ML estimates for known or invented materials (not first-principles results):

With ML-r2SCAN+rVV10, we obtain for rhombohedral H₁₈C₂₁N₃O₂F₃ (R3̄m) a formation energy per atom of -0.2 eV per atom. With ML-r²SCAN, we obtain for monoclinic Mg₂ZrAlB₈ (magnesium zirconium aluminum boride) (P2/m) a predicted E_gap of 0.0 eV. With ML-r²SCAN, we obtain for the (011̄2) facet of mazorite (Ba₃(PO₄)₂) (from the bulk band edges) a valence band maximum below the vacuum level of 5.8 eV. Calculations on orthorhombic CrYSe₃ (chromium yttrium selenide) (Pnma) with ML-r2SCAN+rVV10 yield a m_e* of 0.7 m_e. With ML-r²SCAN, we obtain for monoclinic intermetallic Sc₈FeCu₂ (C2/m) a modulus of rigidity (G) of 34 GPa. With ML-r2SCAN+rVV10, we obtain for the 1L Bi₂Se₃/Cd(0001) interface an unrelaxed work of adhesion of 0.5 J m⁻². Calculations on Sr-ended SrSnO₃(010) covered by Ag(111) with ML-r2SCAN+rVV10 (remark: this method failed a lab check) yield an ideal work of separation (W_sep) of 0.7 J m⁻². Calculations on tetragonal Pt₅ZnSi (platinum zinc silicide) (P4/mmm) with ML-PBEsol + spin-orbit coupling yield an electrical resistivity at 300 K of 22 uOhm cm.